crystal  symmetry  functional  result
BiFMgO₂  P4mm  ML-r²SCAN  hole DOS effective mass 3.48 m₀
RhSc₂Si  P2₁/m  ML-r²SCAN  min. plasma freq. 1.90 eV